According to ML-r2SCAN meta-GGA, Zr<sub>4</sub>Sc<sub>2</sub>Ta<sub>4</sub>Mn<sub>5</sub>N<sub>5</sub> [I4/m] has a predicted bandgap energy of 0.00 eV.
According to ML-r2SCAN meta-GGA, Al16TiHf15O56 [R-3m] has a predicted bandgap energy of 3.29 eV.
According to ML-r2SCAN meta-GGA, ordered Ta<sub>0.75</sub>Nb<sub>0.25</sub>Pt<sub>2</sub> [P3m1] has a predicted bandgap energy of 0.00 eV.
At the ML-r2SCAN meta-GGA level, ordered Zr<sub>0.5</sub>Ti<sub>1.5</sub>Sb [Pmc2<sub>1</sub>] shows a predicted bandgap energy of 0.00 eV.